Surrogate-model predictions

- CuPd(110)/silicon nitride (0001) (α-silicon nitride type) stack: ML-r2SCAN+rVV10 (remark: this method failed its lab check) interfacial work of separation 1.71 J m-2
- P42/nmc Nb4O5(201) on Fm-3m K2PtCl6(111): ML-r2SCAN+rVV10 (remark: this method failed a lab check: work of separation) interfacial work of separation 1.29 J m-2
- P42/mnm ZnF2(110) on F-43m ThNiSn(110): ML-r2SCAN+rVV10 interfacial work of separation 1.48 J m-2
- Zr3AlN(021) [Cmcm]/CaAg(010) [Cmcm] stack: ML-r2SCAN+rVV10 interfacial work of separation 1.82 J m-2
- P63/mmc Zr2InN(0001) on P4/nmm BaZrN2(001): ML-r2SCAN+rVV10 (remark: this method failed a lab check: work of separation) interfacial work of separation 1 J m-2
- chrome carbide (001) [Pnma]/tantalum monoboride (111) [Cmcm] stack: ML-r2SCAN+rVV10 interfacial work of separation 4.95 J m-2
- YGe3(010) [Cmcm]/sodium(100) [Im-3m] stack: ML-r2SCAN+rVV10 interfacial work of separation 1.24 J m-2
- lithium telluride (110) [Fm-3m]/KHgF3(110) [Pm-3m] stack: ML-r2SCAN+rVV10 interfacial work of separation 1.57 J m-2